- CsRbXe2F14 (P1): ML-DFT (r2SCAN) predicted spin-orbit-corrected direct band-gap energy 3.33 eV